Crystal	Space group	System	Method	Defect formation energy E_form of a closely spaced antisite pair [eV]
BaPd3Si5	C2	Pd and Si on each other's sites, charge: 0	ML-r2SCAN	0.9